Predictions of a model fitted to DFT for materials that may not exist (not first-principles results):

1. AcYS3 [R3c]: ML-r²SCAN mean acoustic wave velocity 2.53 km s⁻¹